Machine-learning estimates, not calculations

ML-predicted r²SCAN+rVV10 predicts that MgCu2-type YNi₂(110)/monoclinic HfTe₃(001) has a work of separation W_sep of 2.07 J m-2.
ML-predicted r²SCAN+rVV10 gives tetragonal VNi₃(112)/orthorhombic Ag₂BaSnSe₄(010) (remark: this method failed a lab check: work of separation) a work of separation W_sep of 1.93 J m-2.
ML-predicted r²SCAN+rVV10 gives rhombohedral Sb(011̄5)/hexagonal NbAu₂(101̄0) a work of separation W_sep of 2.49 J m-2.
ML-predicted r²SCAN+rVV10 gives face-centered cubic Th(100)/monoclinic Nb₂O₅(111) (remark: this method failed a lab check: work of separation) a work of separation W_sep of 2.93 J m-2.
ML-predicted r²SCAN+rVV10 predicts that cubic LaZn(110)/orthorhombic Ir₂Si(010) has a work of separation W_sep of 3.56 J m-2.
ML-predicted r²SCAN+rVV10 predicts that Pm-3m HoTl(100) on Fm-3m ScB12(100) has a work of separation W_sep of 3.79 J m-2.
ML-predicted r²SCAN+rVV10 predicts that hexagonal Nb₅N₆(101̄0)/cubic LaRh₂(100) has a work of separation W_sep of 3.6 J m-2.
ML-predicted r²SCAN+rVV10 gives rhombohedral GeTe(112̄0)/cubic CsPbBr₃(100) a work of separation W_sep of 0.33 J m-2.